Estimated by a model fitted to DFT

Task: estimate the ML-estimated r2SCAN+rVV10 result for P-6m2 TaN(10-11) on R-3m RbHoO2(10-11) (remark: this method failed a lab check: work of separation).
Answer: work of separation per unit area 0.9 J m-2

Q: What does ML-estimated r2SCAN+rVV10 give for cubic Tl2PtCl6(111) grown on trigonal SnSe2(0001)?
A: The work of separation per unit area is 0.3 J m-2.

Task: estimate the ML-estimated r2SCAN+rVV10 result for the diamond-type C(110)/Au(111) interface (remark: this method failed its lab check).
Answer: interface separation energy 2 J m-2

Q: What does ML-estimated r2SCAN+rVV10 give for α-Pa(110) with a CaCu5-type YCo<sub>5</sub>(0001) overlayer?
A: The work of separation per unit area is 5 J m-2.

Task: estimate the ML-estimated r2SCAN+rVV10 result for I41/amd Sn(100) on Pnma NdBO3(011) (remark: this method failed a lab check: work of separation).
Answer: work of separation per unit area 0.6 J m-2

Task: estimate the ML-estimated r2SCAN+rVV10 result for rock-salt MgO(100) with an orthorhombic ScAlN<sub>2</sub>(100) [wurtzite (11-20)] overlayer.
Answer: work of separation per unit area 0.8 J m-2

Task: estimate the ML-estimated r2SCAN+rVV10 result for P63/mcm Zr5Si3(0001) on R-3m Ba2PCl(0001) (remark: this method failed a lab check: work of separation).
Answer: work of separation per unit area 1 J m-2

Task: estimate the ML-estimated r2SCAN+rVV10 result for spinel MgIn<sub>2</sub>S<sub>4</sub>(100) with a rhombohedral NaLuS<sub>2</sub>(10-14) overlayer.
Answer: work of separation per unit area 0.5 J m-2

Q: What does ML-estimated r2SCAN+rVV10 give for Pa-3 PdSb2(100) on Pm-3m LaMg(100)?
A: The work of separation per unit area is 2.2 J m-2.

Q: What does ML-estimated r2SCAN+rVV10 give for Im-3m Ta(110) on Fm-3m NaI(100) (remark: this method failed a lab check: work of separation)?
A: The work of separation per unit area is 0.5 J m-2.

Q: What does ML-estimated r2SCAN+rVV10 give for hexagonal BaAgSb(0001) with an orthorhombic KO(111) overlayer?
A: The work of separation per unit area is 0.9 J m-2.

Q: What does ML-estimated r2SCAN+rVV10 give for orthorhombic OsP<sub>2</sub>(101) with an antiperovskite Ti<sub>3</sub>AlN(110) overlayer (remark: this method failed a lab check: work of separation)?
A: The work of separation per unit area is 4.8 J m-2.

Q: What does ML-estimated r2SCAN+rVV10 give for Im-3m W(111) on Pnma Ni3B(010)?
A: The work of separation per unit area is 5.8 J m-2.

Q: What does ML-estimated r2SCAN+rVV10 give for pyrite-type RuTe<sub>2</sub>(110) with a bcc W(110) overlayer (remark: this method failed a lab check: work of separation)?
A: The work of separation per unit area is 3.1 J m-2.

Q: What does ML-estimated r2SCAN+rVV10 give for the Pd-ended PdCoO<sub>2</sub>(0001)/CuZn(110) interface (remark: this method has passed no lab check, and failed one on pairs that react)?
A: The interface separation energy is 4.3 J m-2.

Task: estimate the ML-estimated r2SCAN+rVV10 result for Pm-3m MgAg(111) on I4/mcm TiSb2(112).
Answer: work of separation per unit area 1.5 J m-2

Task: estimate the ML-estimated r2SCAN+rVV10 result for orthorhombic ScGe(111) with a cubic Fe(110) overlayer.
Answer: work of separation per unit area 3 J m-2

Q: What does ML-estimated r2SCAN+rVV10 give for rhombohedral NaRhO<sub>2</sub>(10-14) with a tetragonal Bi<sub>2</sub>O<sub>2</sub>Se(103) overlayer?
A: The work of separation per unit area is 1.1 J m-2.

Q: What does ML-estimated r2SCAN+rVV10 give for orthorhombic AgCuS(010) with an anti-ThCr2Si2-type Gd<sub>2</sub>BiO<sub>2</sub>(001) overlayer (remark: this method failed a lab check: work of separation)?
A: The work of separation per unit area is 2.1 J m-2.

Q: What does ML-estimated r2SCAN+rVV10 give for kagome CoSn(0001) with a hexagonal Tc(10-10) overlayer?
A: The work of separation per unit area is 5 J m-2.

Q: What does ML-estimated r2SCAN+rVV10 give for cubic InP(111)B with a hexagonal Y<sub>5</sub>Ge<sub>3</sub>(0001) overlayer (remark: this method failed a lab check: work of separation)?
A: The work of separation per unit area is 2.4 J m-2.

Task: estimate the ML-estimated r2SCAN+rVV10 result for P-43m Cu3TaTe4(110) on R-3c AlF3(01-12).
Answer: work of separation per unit area 0.4 J m-2

Q: What does ML-estimated r2SCAN+rVV10 give for I4/mcm Ir3Si(101) on Pm-3m YbIn(111)?
A: The work of separation per unit area is 3.4 J m-2.

Task: estimate the ML-estimated r2SCAN+rVV10 result for cubic RbCaF<sub>3</sub>(100) with an orthorhombic YSi(111) overlayer (remark: this method failed a lab check: work of separation).
Answer: work of separation per unit area 0.8 J m-2